ML-r2SCAN+rVV10 predicts that Ti2InSc6N6 [P-31m, #162] has an estimated band-gap energy of 0.0 eV.